A fitted model's guesses for materials that may not exist

[ML-r2SCAN meta-GGA] Ag₄Sc₃Zn₄ (space group Immm): formation energy = -0.20 eV per atom
[ML-r2SCAN+rVV10 with HSE06 band edges] vacancy-ordered double perovskite Cs₂ZrCl₆(111)/wurtzite-stannite Cu₂MgSiSe₄(010) heterointerface, lattice match 2: valence offset (film less substrate) = -2.48 eV
[ML-r2SCAN+rVV10] Ag3VTe4 (space group P-43m) (remark: without LO-TO splitting): highest zone-center phonon frequency = 255 cm⁻¹
[ML-r2SCAN meta-GGA] AlLiS₂ (space group Pmmn): electronic permittivity by r2SCAN = 5.27
[ML-HSE06 with spin-orbit coupling where it matters, over all directions] Ge₁₁N₁₆Ti (space group P-1): mean electron effective mass = 0.53 electron masses
[ML-r2SCAN meta-GGA] VSb₂/3C-SiC(001) interface: interface energy = 1.93 J/m²
[ML-r2SCAN meta-GGA] Mn₃NZr₃ (space group Fd-3m): mean linear thermal expansion at 300 K = 9.5 ppm/K
[ML-r2SCAN+U] C₂NbS₆ (space group C2/c): estimated band gap = 0.03 eV
[ML-r2SCAN+rVV10] Mo(110) on top of Nb₂C(01−12) (remark: this method failed a lab check): work of separation = 4.09 J/m²
[ML-r2SCAN meta-GGA] PbSO4 (space group Cmce), neutral Pb vacancy, Pb-rich: formation energy = 6.39 eV
[ML-HSE06 hybrid DFT] Y2NpN4 (space group Pbam): electronic permittivity = 7.30
[ML-r2SCAN with HSE06 band edges] Ag₂HgS₄Si (space group Pmn2₁), boron substituting for silicon (remark: further charges may be stable): transition level above valence band (+1/0) = 0.23 eV
[ML-r2SCAN meta-GGA] Yb₃Si₅/4H-SiC(0001) interface: interface energy = 1.99 J/m²
[ML-r2SCAN meta-GGA] Ag₈As₄Ca₆Mg₂P₃Sb (space group P-1): hole mass = 0.34 m_e
[an ML model of the study of adsorption in HSE06+D4 (starting from r2SCAN's structures)] BNi(112) slab (space group P4₂/nmc): adsorption energy of CO by HSE06+D4 = -1.44 eV
[ML-r2SCAN+rVV10 with HSE06 band edges] Pt(111) contact to MoSi₂N₄ monolayer (remark: this method failed a lab check): electron barrier = 1.39 eV